Estimates, from a fitted model

Columns: ML-estimated bulk modulus B [GPa]; ML-estimated heat of formation [eV/atom]; ML-estimated thermal conductivity [W/(m K)]; ML-estimated shear modulus G [GPa]; ML-estimated volume per atom [Å^3]
RbMgH2Se2ClO6: 28.2, -1.50, 1.24, 18.0, 15.15
Be3Al1.98Cr0.02Si6O18: 177, -3.18, 9.9, 75, 11.79
Ba2PbTl2(CuO4)2: 99, -1.49, 1.62, 42.5, 15.15
Na1.002Al1.024Si1.379Ge0.6O6: 133, -2.93, 3.80, 81, 10.25
Sr2Tb: 17.3, 0.04, 5.2, 8.0, 46.5
CeP2: 79, -1.23, 2.96, 48.9, 21.4
Zn0.97Mn0.03I2O6: 25.1, -0.69, 1.32, 16.3, 14.87
Zn0.96Cu0.03Sn0.01C0.8Ti0.2O3: 118, -1.85, 2.47, 48.5, 10.17
Cl2Hf2I8Mn: 13.1, -1.14, 0.59, 7.7, 37.1
SrPtO3: 152, -1.77, 5.4, 64, 12.44
Al4La2O9: 149, -3.59, 5.8, 75, 12.13
TbInGe: 69, -0.67, 14.6, 35.6, 22.9
Zn2Ge: 71, -0.04, 21.4, 36.2, 17.98
PtCo3 [Pm-3m, No. 221]: 207, -0.10, 74, 84, 12.29
As2Pb5O12: 68, -1.29, 1.62, 30.0, 15.37
La3GaTeO9 [P63]: 134, -2.91, 1.75, 57, 13.46